Estimated by a model fitted to DFT

* TiN (001) on top of TaN-terminated TaN (10−11) (tungsten carbide structure): ML-r2SCAN+rVV10 (remark: this method has passed no lab check, and failed one on pairs that react) separation work 2.2 J m-2
* Nb₂B₃ (010) on a LuPd (100) substrate: ML-r2SCAN+rVV10 ideal work of separation (W_sep) 3.4 J m-2
* Al (001) on top of NbC (001) (rock salt structure): ML-r2SCAN+rVV10 (remark: this method has passed no lab check, and failed one on pairs that react) separation work 1.7 J m-2
* RuAl (110) on a Ti₃AlN (110) substrate: ML-r2SCAN+rVV10 ideal work of separation (W_sep) 4.7 J m-2
* PbTe (111) on a WS₂ (0001) substrate: ML-r2SCAN+rVV10 ideal work of separation (W_sep) 0.3 J m-2
* Ta₂GaC (0001) on a Ta₂N (11-2-1) substrate: ML-r2SCAN+rVV10 ideal work of separation (W_sep) 5.2 J m-2
* ZrSi₂ (001) on a Ni₃N (11-21) substrate: ML-r2SCAN+rVV10 ideal work of separation (W_sep) 3.6 J m-2
* Cmcm YGe3(010) on P-4m2 AlInAs2(112) [zincblende (110)]: ML-r2SCAN+rVV10 (remark: this method failed a lab check: work of separation) ideal work of separation (W_sep) 1.5 J m-2
* Pd₂Si (10-10) on a LaAsTe (100) substrate: ML-r2SCAN+rVV10 (remark: this method failed a lab check: work of separation) ideal work of separation (W_sep) 1.3 J m-2
* Ca(001) on Ta2O5(110) (B-type pentoxide structure): ML-r2SCAN+rVV10 (remark: this method failed a lab check: a work of adhesion's change between two substrates) separation work 1.8 J m-2
* SnS₂ (0001) on a BaF₂ (111) substrate: ML-r2SCAN+rVV10 ideal work of separation (W_sep) 0.3 J m-2
* Ti₂C (111) on a TaN (10-11) (P-6m2) substrate: ML-r2SCAN+rVV10 ideal work of separation (W_sep) 4.4 J m-2